Estimated by a model fitted to DFT

a hexagonal Ti2AlC(0001)/cubic ZrO2(111) junction was studied in ML-estimated r2SCAN+rVV10 (remark: this method failed a lab check: work of separation), where its work per unit area to separate the interface into two free surfaces equals 2.47 J/m².

Within ML-estimated r2SCAN+rVV10, a tetragonal BaNb4O6(001)/trigonal ZrTe2(0001) junction is found to have a work per unit area to separate the interface into two free surfaces of 0.9 J/m².